Output of a DFT surrogate (not calculations):

## non-crystalline Ta$_{0.58}$Si$_{0.23}$P$_{0.19}$O$_{2.38}$
ML-r²SCAN with HSE06's shift results
remark: a learned potential made the glass; this method failed a lab check
refractive index at 633 nm: 1.838

## Bi(0001) on ZnWO4(010) (wolframite structure)
ML-r²SCAN+rVV10 results
remark: this method failed a lab check
contact angle: 82 degrees

## KGd$_{2}$CuSe$_{4}$ in Cmcm, T = 300 K
ML-r²SCAN results
lattice thermal conductivity κ$_{L}$: 2.13 W m⁻¹ K⁻¹

## LaCo$_{2}$AlO$_{5}$ in Cmcm
ML-r²SCAN+U shifted to the HSE06 gap results
refractive index n (λ → ∞): 1.99